Task: estimate the ML-r2SCAN meta-GGA result for a neutral Pt vacancy in SmPt3Cu2 (space group P6/mmm) (Pt-rich).
Answer: E_form 1.9 eV

Q: What does ML-r2SCAN+rVV10 give for the neutral Ba vacancy (V_Ba) in Cs2Ba3HfNpSe8 (space group P2/m) (Ba-rich growth conditions)?
A: The E_form is 6.2 eV.

Q: What does ML-r2SCAN meta-GGA give for the neutral O vacancy (V_O) in AgMgPO4 (space group C2/c) (O-rich growth conditions)?
A: The E_form is 4.4 eV.

Q: What does ML-r2SCAN meta-GGA give for the neutral Te vacancy (V_Te) in ordered Hf0.5Ti0.5Te2 (space group P2/m) (Te-rich growth conditions)?
A: The E_form is 2.0 eV.

Q: What does ML-r2SCAN+rVV10 give for a neutral Mg vacancy in CaMg4Te5 (space group I-4) (Mg-rich)?
A: The E_form is 4.3 eV.

Task: estimate the ML-r2SCAN+U result for the neutral Ge vacancy (V_Ge) in barium metagermanate (space group R-3m) (Ge-rich growth conditions).
Answer: E_form 8.7 eV

Task: estimate the ML-r2SCAN meta-GGA result for the neutral Zn vacancy (V_Zn) in ScZr3Zn4 (space group P4/mmm) (Zn-rich growth conditions).
Answer: E_form 1.7 eV

Task: estimate the ML-r2SCAN meta-GGA result for the neutral C vacancy (V_C) in Y4Mo2Al3C3 (space group C2/c) (C-rich growth conditions).
Answer: E_form 1.9 eV

Q: What does ML-r2SCAN meta-GGA give for the neutral Ga vacancy (V_Ga) in Nb3Ga (space group P6_3/mmc) (Ga-rich growth conditions)?
A: The E_form is 3.7 eV.

Q: What does ML-r2SCAN+rVV10 give for the neutral As vacancy (V_As) in ordered AlSb0.75As0.25 (space group P-43m) (As-rich growth conditions)?
A: The E_form is 4.4 eV.

Q: What does ML-r2SCAN meta-GGA give for the neutral Te vacancy (V_Te) in Ag2ZnSiTe2P2 (space group C2) (Te-rich growth conditions)?
A: The E_form is 1.4 eV.

Task: estimate the ML-r2SCAN meta-GGA result for the neutral La vacancy (V_La) in La3Nb2Ge2 (space group Immm) (La-rich growth conditions).
Answer: E_form 2.4 eV